Q: What does ML-r²SCAN+rVV10 give for amorphous AsSe (atomic ratio As:Se = 36:64) (remark: a learned potential made the glass)?
A: The mass per unit volume is 4.4 g/cm3.